Output of a DFT surrogate for real and hypothetical materials (not first-principles results):

We ran ML-r²SCAN with hybrid band edges on a-Ga0.5Ta0.5O1.45N0.36 deposited on GaSb (remark: a learned potential made the glass; this method failed a lab check) and found that its electron barrier is 1.25 eV. When triclinic Cu2FeSbO6 [P1] is calculated with ML-r²SCAN+U (remark: without LO-TO splitting), the highest zone-center phonon frequency is 689 cm-1. When Nb2Te2O [P63/m] is calculated with ML-DFT (r2SCAN), the plasma frequency is 1.52 eV. When rhombohedral Rb4PbI6 [R-3c] is calculated with ML-hybrid DFT (HSE06), the electronic permittivity is 3.46. We ran ML-DFT (r2SCAN) on melt-quenched amorphous Zn0.61Ge0.39Ox (remark: a learned potential made the glass) and found that its static dielectric constant is 10.9. When orthorhombic Y3Co3Zr8 [Immm] is calculated with ML-DFT (r2SCAN), the shear modulus is 35.6 GPa. We ran ML-r²SCAN+rVV10 with HSE06 band edges on Ag vacancy in Ag2CdSiTe3S [Cm] (in the growth that favours it most) (remark: further charges may be stable) and found that its formation energy with Fermi level in mid gap is -0.08 eV. When orthorhombic C3BGe2 [Immm] is calculated with ML-r²SCAN, quasi-harmonic to first order, the mean linear thermal expansion at 300 K by r2SCAN is 4.1 10⁻⁶/K. We ran ML-r²SCAN+rVV10 on tetragonal AgAl5S8 [P-42m] (for T = 300 K) and found that its isotopically pure lattice thermal conductivity is 3.7 W/(m K). When diamond(111) contacted by ScPt is calculated with ML-r²SCAN with HSE06 band edges (remark: this method failed a lab check), the electron barrier is 4.21 eV. When amorphous Si78La22 oxide is calculated with ML-hybrid DFT (HSE06) (remark: a learned potential made the glass), the estimated gap with tail states is 5.83 eV. When Bi2Se3 monolayer contacted by Mo(111) is calculated with ML-r²SCAN+rVV10, the unrelaxed work of separation is 4.45 J/m². When the triclinic Mn2FeRuN4 (110) surface [P1] is calculated with ML-DFT (r2SCAN), the surface energy is 1.24 J/m2. When trigonal Tl2Ag5O6 [P-31m] is calculated with ML-DFT (r2SCAN), the bulk modulus is 109 GPa. We ran ML-DFT (r2SCAN) on a dilute solid solution of aluminum in hexagonal Hf (hafnium) [P6_3/mmc] and found that its heat of solution from its element is -0.63 eV. When melt-quenched amorphous Si-Y-Ca-O-N (cation ratio Si:Y:Ca = 67:28:5, N/(N+O) = 0.5) is calculated with ML-r²SCAN+rVV10 (remark: a learned potential made the glass), the formation energy is -2.27 eV/atom.